# Learned estimates of DFT results for known or invented materials (not first-principles results)

With ML-r2SCAN meta-GGA, we obtain for Ti₁₂Si₄TeSe₃ in No. 127 an elastic constant (C66) of 89.4 GPa.